formula  functional  remark  estimated gap without tail states [eV]
amorphous As27Sb7Se36Te30  ML-r2SCAN+D3  a learned potential made the glass  1.24